Crystal & Symmetry & Functional & Remark & Result \\
\hline
ordered BiTe0.5S2.5 & Pmmn & ML-r²SCAN+rVV10 and r²SCAN & - & αe 1.03 \\
NiMg11Sr & C2/m & ML-r²SCAN & - & width of the hyperbolic region 0.000 eV \\
In3Au2Pd2 & Cmmm & ML-r²SCAN & - & minimum Drude plasma frequency over polarization directions 6.22 eV \\
Pm-3m YMg(111) on Pm-3n W(110) & - & ML-r²SCAN+rVV10 & - & work function of YMg minus that of W -1.64 eV \\
AlV3Co2Ir & Pc & ML-r²SCAN & - & solar absorptance at zero transmittance 39.6 % \\
Y4Sc4Te4AsP3 & R-3m & ML-r²SCAN & - & density of electronic states at εF 0.386 per eV per atom \\
Zn13Bi12O38H14 & Cm & ML-r²SCAN+U+rVV10 & - & elastic modulus 69 GPa \\
Mg2La in contact with ZnS(110) & - & ML-r²SCAN with HSE06 band edges & this method failed a lab check & barrier height ΦBp 2.47 eV \\